Estimates for ideal, clean interfaces

| compound | method | work of separation per unit area [J m⁻²] |
|---|---|---|
| NaInSe2(11-20)/As2S3(010) interface | ML-estimated r²SCAN+rVV10 | 0.32 |
| Fddd TiGe2(111) on P4/mmm TaRu(111) | ML-estimated r²SCAN+rVV10 | 3.86 |